Surrogate-model predictions

With estimated r2SCAN+rVV10, we obtain for wurtz-stannite Cu2MgSiS4 (110) covered by rutile IrO2 (110) (remark: this method failed a lab check: work of separation) a work of separation per unit area of 1.2 J/m2.

Calculations on hexagonal Si3N4 (10-10) covered by cubic Fe (100) with estimated r2SCAN+rVV10 (remark: this method failed a lab check: work of separation) yield a work of separation per unit area of 2.92 J/m2.